All values below are estimates from a machine-learned model of what the named method would give, not calculations or measurements. Some random noise has been added.

Note on a vanadium interstitial defect complexed with an oxygen self-interstitial in alpha-quartz SiO2 (#154): binding energy of the complex for neutral defects (positive if bound) with estimated HSE06 hybrid DFT is about 6.0 eV.
In this work, the complex binding energy (neutral pair from neutral constituents, positive means attraction) for the Mn_Hf–Te_O complex in ordered Hf0.5Zr0.5O2 (#7, an ordered alloy) at the estimated HSE06 hybrid DFT level is 3.2 eV.
Estimated r2SCAN meta-GGA | the C_Si substitutional defect in the interfacial region of YGe/Si(111) (remark: an idealized interface) | segregation energy (energy change on moving the dopant from inside the semiconductor to its most stable interface site) | about -0.9 eV
Evaluating the Eb (positive means attraction) for neutral defects for an oxygen substitutional on silicon adjacent to sulfur in an interstitial position in zinc-blende Si₀.₅Ge₀.₅ (#216, compositionally ordered alloy) with estimated HSE06 hybrid DFT gives 2.27 eV.
